Surrogate-model predictions

Calculations on a film of trigonal Se(10-10) on orthorhombic P(010) with estimated r2SCAN+rVV10 yield a work of separation of 0.27 J/m².
Calculations on a film of cubic HfC(100) on hexagonal Tc(10-11) with estimated r2SCAN+rVV10 yield a work of separation of 3.82 J/m².
Calculations on R-3m MoB2(10-14) on P63/m Si3N4(10-10) with estimated r2SCAN+rVV10 (remark: this method failed a lab check: work of separation) yield a work of separation of 3.11 J/m².
With estimated r2SCAN+rVV10, we obtain for a film of monoclinic Pb2O3(10-1) on hexagonal MoS2(0001) a work of separation of 0.37 J/m².